These calculated values have been blurred a little, so none is exact

| formula | space group | case | theory | remark | result |
|---|---|---|---|---|---|
| monoclinic ZrO2 | - | Hf on Zr's site next to La on Zr's site | approximate HSE06 | - | charge-neutral pair binding energy -0.59 eV |
| alpha-quartz SiO2 | P3221 | Ga occupying one Si site and interstitial Li on neighbouring sites | approximate HSE06 | Ga_Si–Li_i can rearrange into a lower defect | binding energy in the neutral charge state 7.28 eV |
| wurtzite GaN | P63mc | B at a site normally held by Ga as a nearest neighbour of a single In atom replacing Ga | approximate HSE06 | - | charge-neutral pair binding energy 0.56 eV |
| wurtzite AlN | - | Li substituting for Al paired with Y at an Al site | approximate HSE06 | - | reaction energy gain for Li_Al(-2) + Y_Al(0) → Li_Al–Y_Al(-2) -0.08 eV |
| wurtzite ZnO | - | Si on Zn's site next to a vacancy of Zn | approximate HSE06 | - | neutral complex dissociation energy 5.76 eV |
| zinc-blende SiGe | - | interstitial F atom and one B atom in place of a host Si atom on neighbouring sites, an ordered alloy | approximate HSE06 | B_Si–F_i(0) can rearrange into a lower defect; B_Si–F_i can rearrange into a lower defect; B_Si(-1) can rearrange into a lower defect; F_i can rearrange into a lower defect | binding energy for all-neutral constituents 1.3 eV |
| monoclinic HfO2 | - | Ti_Hf substitutional defect next to the N-on-O substitution | approximate HSE06 | the host may rearrange around N_O(+3) | binding energy (positive if they attract) (N_O(+3) + Ti_Hf(0) → N_O–Ti_Hf(+3)) 1.4 eV |
| diamond cubic Si | Fd-3m | first-neighbour pair formed by the F interstitial and substitutional C on the Si site | approximate HSE06 | - | binding energy of the complex formed via C_Si(0) + F_i(+1) → C_Si–F_i(+1) 0.12 eV |
| β-Ga2O3 | - | nearest-neighbour pair of C occupying one O site and the C-on-O substitution | approximate HSE06 | - | pair binding energy at total charge +1 3.09 eV |
| alpha-Al2O3 | - | Ge in place of one Al atom paired with a vacancy on the O site | approximate HSE06 | Ge_Al–v_O can rearrange into a lower defect | binding energy (attraction positive) for Ge_Al(-1) + v_O(0) → Ge_Al–v_O(-1) 1.58 eV |
| zinc-blende GaAs | - | As on Ga's site next to Cu on Ga's site | approximate HSE06 | - | binding energy (positive if they attract) (As_Ga(+1) + Cu_Ga(-2) → As_Ga–Cu_Ga(-1)) 0.53 eV |
| 4H-SiC | P63mc | Si_C-N_i complex | approximate HSE06 | Si_C–N_i can rearrange into a lower defect; N_i can rearrange into a lower defect | binding energy (positive if they attract) (Si_C(0) + N_i(-1) → Si_C–N_i(-1)) 0.26 eV |
| bixbyite In2O3 | - | Ga atom occupying an In site paired with a Ti atom occupying an In site | approximate HSE06 | - | Fermi-level-dependent binding energy at the host's own trapped hole's level 0.29 eV |
| crystalline InGaZnO4, with Ga and Zn ordered in rows | - | Hf on the In sublattice as a nearest neighbour of substitutional Al on the Ga site | approximate HSE06 | - | binding energy (positive if they attract) (Fermi level at mid-gap) 0.03 eV |
| rhombohedral perovskite LaAlO3 | - | Sr-on-La substitution and one Sr atom in place of a host La atom on neighbouring sites | approximate HSE06 | - | binding energy, neutral complex from neutral partners -0.01 eV |
| 2H-WS2 | - | Nb occupying one W site paired with the N-on-S substitution at nearest-neighbour distance | approximate HSE06 | - | association energy for N_S(0) + Nb_W(-1) → N_S–Nb_W(-1) 0.01 eV |
| 2H-WSe2 | - | Nb on W's site next to a vacancy of W | approximate HSE06 | - | energy gain upon Nb_W(-1) + v_W(0) → Nb_W–v_W(-1) 0.19 eV |
| MgO | Fm-3m | nearest-neighbor pair of a F atom occupying an O site and B on the Mg site | approximate HSE06 | B_Mg–F_O can rearrange into a lower defect | binding energy of the pair in charge state +1 0.75 eV |
| germanium | - | C on Ge's site next to N on Ge's site | approximate HSE06 | - | binding energy (positive if they attract) (C_Ge(0) + N_Ge(-1) + 2 e⁻ → C_Ge–N_Ge(-3)) 0.76 eV |
| antiferrodistortive SrTiO3 | - | Nb_Ti-V_Sr pair | approximate HSE06 | sensitive to the host's soft mode; the perfect host can distort, which the reference lacks; the host may rearrange around v_Sr(0) | E_B (neutral) 2.32 eV |
| hafnon, HfSiO4 | - | F_O-V_Hf pair | approximate HSE06 | the host may rearrange around F_O–v_Hf(+2); a lower state of F_O–v_Hf(+2) may be missing; the host may rearrange around v_Hf(+2) | binding energy (positive if they attract) (Fermi level at the valence band's top) 0.43 eV |
| orthorhombic Si2N2O | - | P occupying one Si site in the first coordination shell of a single B atom replacing Si | approximate HSE06 | - | binding energy (positive if they attract) (Fermi level at mid-gap) 1.14 eV |
| zinc-blende InP | - | vacant In site and a single P vacancy on neighbouring sites | approximate HSE06 | v_In can rearrange into a lower defect | binding energy of the complex formed via v_In(-3) + v_P(+1) → v_In–v_P(-2) 2.09 eV |
| cubic ZnTe | - | Al_Zn-Cl_Te complex | approximate HSE06 | the host may rearrange around Al_Zn–Cl_Te(0); Al_Zn–Cl_Te can rearrange into a lower defect; the host may rearrange around Cl_Te(-1) | pair binding energy at total charge 0 0.63 eV |
| zinc-blende GaP | F-43m | vacant P site beside substitutional Si on the Ga sublattice | approximate HSE06 | Si_Ga–v_P can rearrange into a lower defect; v_P can rearrange into a lower defect | binding energy (Fermi level at the valence band's top) -0.42 eV |
| HfZrO4 | Pc | W_Hf-H_i pair, an ordered alloy | approximate HSE06 | - | binding energy of the 0 complex 0.96 eV |
| rutile SnO2 | - | Sb at a site normally held by Sn paired with N at a site normally held by O at nearest-neighbour distance | approximate HSE06 | - | complex binding energy for total charge 0 1.01 eV |
| diamond (C) | - | Be_C substitution paired with a C_i interstitial | approximate HSE06 | Be_C–C_i(+2) has rearranged away from the named sites | association energy for Be_C(+1) + C_i(+1) → Be_C–C_i(+2) 11.03 eV |
| h-BN | P63/mmc | V_B vacancy paired with a H atom at an interstitial site | approximate HSE06 | v_B can rearrange into a lower defect | pair binding energy (v_B(-1) + H_i(0) → v_B–H_i(-1)) 5.18 eV |
| cubic Sc2O3 | Ia-3 | Zr on Sc's site next to interstitial H | approximate HSE06 | - | binding energy (positive if they attract) (Fermi level at the host's own trapped hole's level) -0.95 eV |
| rutile TiO2 | - | nearest-neighbour pair of F substituting for O and an empty O lattice site | approximate HSE06 | sensitive to the host's soft mode; F_O–v_O(+3) may not be converged | binding energy at E_F = mid-gap 0.27 eV |
| zinc-blende CdTe | - | Ga on Cd's site next to P on Te's site | approximate HSE06 | - | binding energy evaluated at the conduction band's bottom 0.64 eV |